amorphous Si66Al28Sc6 oxide by an ML model of a learned potential => ρ_mass 2.4 g cm⁻³
HNaO4SiZn (space group P21, No. 4), oxygen-site nitrogen, in the growth that favours it most by ML-r2SCAN with HSE06 band edges (remark: further charges may be stable) => midgap formation energy 3.8 eV
LiSeTl (space group P4/nmm, No. 129), at 300 K by ML-r2SCAN+rVV10 => κ_lat without phonon-isotope scattering 0.9 W/m·K
Al2B2N (space group R-3m, No. 166) by ML-r²SCAN => electron-phonon resistivity at 300 K 12 micro-ohm cm
YIn3/indium phosphide (001) interface by ML-r²SCAN => interface energy E_int 0.1 J/m^2
Co2Cu5La5 (space group C2/m, No. 12) by ML-r²SCAN => ΔEf 0.0 eV per atom
cubic potassium zinc fluoride (100)/orthorhombic AlGaN2(010) [wurtzite (10-10)] interface by ML-r2SCAN+rVV10 (remark: this method failed a lab check) => ideal work of separation (W_sep) 1.8 J/m^2
hexagonal zirconium diboride (10-11)/tetragonal Sr2ZnN2(001) interface by ML-r2SCAN+rVV10 (remark: this method failed a lab check) => ideal work of separation (W_sep) 1.2 J/m^2
Si0.3125Ge0.6875/Ge on InP(001) by ML-HSE06 with spin–orbit coupling (remark: this method failed a lab check) => conduction-band edge of Ge above that of Si0.3125Ge0.6875 0.0 eV
Dy3IO4 (space group Cmcm, No. 63) by ML-r²SCAN (remark: without LO-TO splitting) => highest phonon wavenumber at q = 0 (without LO–TO splitting) 615 cm⁻¹
GeBS2 (space group I-42d), B and Ge on each other's sites, charge: 0 by ML-r²SCAN => antisite pair formation energy (nearby sites) 1.7 eV
(10-10)-oriented Li8O6Ti surface (space group P63cm, No. 185), from the bulk band edges by ML-HSE06 => ionization potential (IP) 5.7 eV
Ag3La2Mg3Y (space group P1, No. 1) by ML-r²SCAN => free-carrier plasma frequency 2.7 eV
Ru(0001) on LaScO3(001) (orthorhombic perovskite structure) by ML-r2SCAN+rVV10 (remark: this method failed a lab check) => separation work 1.7 J/m^2
BCaClN2Sr (space group P21/m, No. 11) by ML-HSE06 => estimated energy band gap 3.9 eV
SrZnPoO5 (space group C2/c) by ML-r²SCAN => electron effective mass 0.4 mₑ
Zr3Fe–a-ZrO2 interface, interfacial oxygen 7 nm⁻² by ML-r²SCAN (remark: a learned potential made the glass; this method failed a lab check) => effective work function of the metal on the dielectric 3.6 eV
C10H14Cl4CoBr4 (space group C2/c), Cl and Br on each other's sites, charge: 0 by ML-r2SCAN+rVV10 => antisite pair formation energy (nearby sites) 0.2 eV
AlPV4 (space group P4/mcc, No. 124) by ML-r²SCAN => ΔEf -0.5 eV per atom
N2O3Si3 (space group Pbam, No. 55) by ML-r²SCAN => bulk modulus B0 169 GPa
CaV7Co6P (space group Im-3m), (110) surface by ML-r²SCAN => work function 3.7 eV
Br7Mn2Rb3 (space group I4/mmm, No. 139) by ML-r2SCAN+U+rVV10 and HSE06 => static εr 9
Cr4ZnInC2 (space group P-6m2) by ML-r²SCAN => ΔEf 0.0 eV per atom
YAP (AlO3Y), (121) face by ML-r²SCAN => H2O adsorption energy (r2SCAN) -1.2 eV
tetragonal perovskite O3PbV by ML-r²SCAN => isotope-pure κph at T = 300 K, averaged over directions (BTE, r2SCAN) 10 W/m·K
Au2Mg8Ni (space group C2/m, No. 12) by ML-r²SCAN => electron-phonon resistivity at 300 K 9 micro-ohm cm
BaLi2Mg2SiTe2 (space group R-3m, No. 166) by ML-r²SCAN => high-frequency dielectric constant ε∞ (r2SCAN) 7.7
Ac2KLiO4 (space group Cmcm, No. 63) by ML-r²SCAN => electron effective mass 0.6 mₑ
La4FeN5 (space group P4/nmm) by ML-PBEsol => electron-phonon resistivity at 300 K 101 micro-ohm cm
ML molybdenum diselenide/rhodium(110) by ML-r2SCAN+rVV10 => unrelaxed work of adhesion 1.6 J/m^2
(110)-oriented Bi2CaSc2 surface (space group P4/mbm, No. 127) by ML-r²SCAN => surface energy per unit area 0.7 J/m^2
NaVSe2F2 (space group P21) by ML-PBEsol+U => static εr 15